Estimates for ideal, clean interfaces

Task: estimate the estimated r2SCAN+rVV10 result for Cmcm YGe3(001) on P63/mmc Mo2GaC(0001).
Answer: work of separation 3.7 J/m²

Task: estimate the estimated r2SCAN+rVV10 result for the LuS(100)/BaZrO3(100) interface (remark: this method failed a lab check: work of separation).
Answer: work of separation 1 J/m²

Q: What does estimated r2SCAN+rVV10 give for the AlInP2(100) [zincblende (110)]/SiC2N4(110) interface?
A: The work of separation is 0.54 J/m².

Task: estimate the estimated r2SCAN+rVV10 result for the CaF2(110)/Si(111) interface.
Answer: work of separation 0.66 J/m²

Task: estimate the estimated r2SCAN+rVV10 result for Fm-3m Ca(111) on P-3m1 SrZn2P2(0001) (remark: this method failed a lab check: work of separation).
Answer: work of separation 1.69 J/m²

Q: What does estimated r2SCAN+rVV10 give for the Ca(110)/V3Si(110) interface?
A: The work of separation is 2.15 J/m².

Task: estimate the estimated r2SCAN+rVV10 result for Fm-3m SrF2(110) on P63/mmc K3P(10-10).
Answer: work of separation 0.34 J/m²

Task: estimate the estimated r2SCAN+rVV10 result for the Au(111)/Ge2Sb2Te5(0001) interface (remark: this method failed a lab check: work of separation).
Answer: work of separation 0.72 J/m²

Q: What does estimated r2SCAN+rVV10 give for the Cr2AlC(0001)/Al6Ge5(10-11) interface (remark: this method failed a lab check: work of separation)?
A: The work of separation is 3.51 J/m².

Q: What does estimated r2SCAN+rVV10 give for the Mo2N(100)/BaNb4O6(100) interface?
A: The work of separation is 4.51 J/m².

Q: What does estimated r2SCAN+rVV10 give for the SrTiO3(110)/Ag2SO4(011) interface?
A: The work of separation is 1.41 J/m².

Q: What does estimated r2SCAN+rVV10 give for the TaTe2(20-1)/GeSb2Te4(0001) interface (remark: this method failed a lab check: work of separation)?
A: The work of separation is 0.29 J/m².

Q: What does estimated r2SCAN+rVV10 give for F-43m ZnSe(110) on Fd-3m CoCr2O4(110)?
A: The work of separation is 1.12 J/m².

Q: What does estimated r2SCAN+rVV10 give for the BaNb4O6(001)/CdSnP2(100) interface (remark: this method failed a lab check: work of separation)?
A: The work of separation is 0.75 J/m².

Task: estimate the estimated r2SCAN+rVV10 result for the BeTe(110)/MgAl2O4(100) interface.
Answer: work of separation 2.01 J/m²

Q: What does estimated r2SCAN+rVV10 give for Im-3m Nb(110) on I4/m Nb4N5(100)?
A: The work of separation is 3.8 J/m².

Task: estimate the estimated r2SCAN+rVV10 result for the Ag2O(100)/SnO2(110) interface.
Answer: work of separation 1.42 J/m²

Q: What does estimated r2SCAN+rVV10 give for the NiSb(10-10)/ZrS(001) interface?
A: The work of separation is 0.59 J/m².

Q: What does estimated r2SCAN+rVV10 give for the InPS4(100)/RbTbSe2(10-14) interface?
A: The work of separation is 0.3 J/m².

Task: estimate the estimated r2SCAN+rVV10 result for the Si(111)/YPtSb(110) interface.
Answer: work of separation 2.4 J/m²

Q: What does estimated r2SCAN+rVV10 give for the hexagonal GaN(11-20)/Rb3AuO(110) interface?
A: The work of separation is 0.62 J/m².

Q: What does estimated r2SCAN+rVV10 give for CuAu(101)/aluminium diboride-structured YB2(10−11) (remark: this method has passed no lab check, and failed one on pairs that react)?
A: The work of separation is 2.8 J/m².

Task: estimate the estimated r2SCAN+rVV10 result for the Zr5Te4(100)/Si3Ge(112) [diamond structure (110)] interface (remark: this method failed a lab check: work of separation).
Answer: work of separation 1.44 J/m²

Q: What does estimated r2SCAN+rVV10 give for the Cu(110)/CoGe(100) interface?
A: The work of separation is 3.63 J/m².

Task: estimate the estimated r2SCAN+rVV10 result for the PtSn2(111)/perovskite CaSnO3(010) interface (remark: this method failed a lab check: work of separation).
Answer: work of separation 1.06 J/m²

Task: estimate the estimated r2SCAN+rVV10 result for the Ti2C(100)/NaBr(100) interface (remark: this method failed a lab check: work of separation).
Answer: work of separation 0.52 J/m²

Task: estimate the estimated r2SCAN+rVV10 result for the Mo2GaC(0001)/As2Te3(100) interface (remark: this method failed a lab check: work of separation).
Answer: work of separation 3.22 J/m²

Task: estimate the estimated r2SCAN+rVV10 result for the NiSb(0001)/Pt(110) interface.
Answer: work of separation 4.09 J/m²

Q: What does estimated r2SCAN+rVV10 give for Zn(0001)/trigonal boria-structured B2O3(01−11) (remark: this method failed a lab check: a work of adhesion's change between two substrates)?
A: The work of separation is 0.25 J/m².

Task: estimate the estimated r2SCAN+rVV10 result for the TiB(001)/SrSe(100) interface (remark: this method failed a lab check: work of separation).
Answer: work of separation 1.28 J/m²

Q: What does estimated r2SCAN+rVV10 give for the PdHg(110)/hexagonal NbN(10-12) interface?
A: The work of separation is 2.9 J/m².

Task: estimate the estimated r2SCAN+rVV10 result for the Th3P4(110)/FeSe2(010) interface.
Answer: work of separation 1.27 J/m²